Properties predicted by machine learning (not calculations):

We ran ML-DFT (r2SCAN) on Zr9CoSn2Sb8 (Imm2) (remark: without LO-TO splitting) and found that its highest zone-center phonon is 240 cm-1.
We ran ML-DFT (r2SCAN) on erbium oxyfluoride (Pnma) (remark: without LO-TO splitting) and found that its highest zone-center phonon is 589 cm-1.
We ran ML-r2SCAN+rVV10 on LiUO2(VO4)·4H2O (P4/n) (remark: without LO-TO splitting) and found that its highest zone-center phonon is 3680 cm-1.
When NbF4 (C2/m) is calculated with ML-r2SCAN+rVV10 (remark: without LO-TO splitting), the highest zone-center phonon is 707 cm-1.